Approximate values from a learned model for real and hypothetical materials (not calculations)

formula  space group  system  functional  ionisation energy [eV]
AgMg2InO4(010) surface  Cm, No. 8  -  ML-r2SCAN+rVV10  5.08
LaGd3S6(30-1) surface  P21/m, No. 11  -  ML-DFT-r2SCAN  6.05
AgInSiSe4(100) surface  I-4, No. 82  -  ML-r2SCAN+rVV10  6.06
K2Li2CeO4(101) surface  C2/m, No. 12  -  ML-DFT-r2SCAN  3.57
BaBTaO5  C2/c  (310) surface  ML-DFT-r2SCAN  5.95
MgZn4Te5(11-20) surface  P3m1, No. 156  -  ML-DFT-r2SCAN  5.58
CsK2B3H12(0001) surface  P31m, No. 157  -  ML-DFT-r2SCAN  6.53
Ba2Y3SiAgS10(11-20) surface  P63, No. 173  -  ML-DFT-r2SCAN  4.18
CuAl2SbO6(10-10) surface  P63/mcm, No. 193  -  ML-r2SCAN+rVV10  5.09
nickel molybdate (NiMoO4)  Cmcm, No. 63  (112) facet  ML-r2SCAN+U+rVV10  7.73
In3SbSe6(010) surface  P21/m, No. 11  -  ML-r2SCAN+rVV10  5.77
Th5N4H8(110) surface  C2/c, No. 15  -  ML-DFT-r2SCAN  4.29
Cs5Cd2Te5(11-1) surface  C2/m, No. 12  -  ML-r2SCAN+rVV10  3.46
BiMgO2Br(010) surface  Pc, No. 7  -  ML-r2SCAN+rVV10  6.63
Mg4Sn3O10(100) surface  Pbca, No. 61  -  ML-DFT-r2SCAN  6.38
lithium cadmium vanadate (LiCdVO4)  Pnma, No. 62  (001) facet  ML-DFT-r2SCAN  7.03
K2In2As3(112) surface  C2/m, No. 12  -  ML-DFT-r2SCAN  3.71
ZnHfO3  P-1  (110) surface  ML-DFT-r2SCAN  6.87
MgNiFeRuO6  R3  (11-20) surface  ML-DFT-r2SCAN  5.92
Cs2PbO2(101) surface  P-1, No. 2  -  ML-r2SCAN+rVV10  2.92
AgZnInTe3(011) surface  C2221, No. 20  -  ML-DFT-r2SCAN  5.37
Sr4FeO2(O2)3  Cc  (010) surface  ML-r2SCAN+U+rVV10  3.99
Ba3CeTe7(001) surface  Imm2, No. 44  -  ML-r2SCAN+rVV10  4.13
LaP3O9·3H2O(11-21) surface  P-6, No. 174  -  ML-DFT-r2SCAN  7.22
ZnAl2Sn2As4Ge(11-20) surface  R3m, No. 160  -  ML-r2SCAN+rVV10  4.99
Cs7KNa8Pt24Se32  P63/m  (10-10) surface  ML-r2SCAN+rVV10  3.86
Si3C2N6(10-14) surface  R-3c, No. 167  -  ML-DFT-r2SCAN  6.31
Ra6ZnF14(21-31) surface  R-3, No. 148  -  ML-DFT-r2SCAN  6.57
PbTiF6(111) surface  C2/c, No. 15  -  ML-r2SCAN+rVV10  8.83
NiCdAlTe3(010) surface  Cm, No. 8  -  ML-r2SCAN+rVV10  4.95
Y2Hf2O5S2(001) surface  I4/mmm, No. 139  -  ML-DFT-r2SCAN  6.90
SiVBO4(011) surface  Imma, No. 74  -  ML-DFT-r2SCAN  4.20